{"compound": "Mg₂Si₂AsP₃", "space_group": "P1̄", "system": "evaluated at temperature T = 300 K", "method": "ML-r²SCAN", "monoisotopic lattice thermal conductivity [W m⁻¹ K⁻¹]": 14.3}
{"compound": "Zn₂GeSnP₄", "space_group": "C2/c", "method": "ML-r²SCAN", "isotropic average of the lattice thermal conductivity tensor at 300 K without isotopic disorder (phonon Boltzmann equation, r2SCAN meta-GGA) [W m⁻¹ K⁻¹]": 31.5}